According to ML-r²SCAN, the (310) surface plane of Co<sub>2</sub>Lu<sub>3</sub>Si<sub>3</sub> (space group Cmcm) has a work function Φ of 3.76 eV.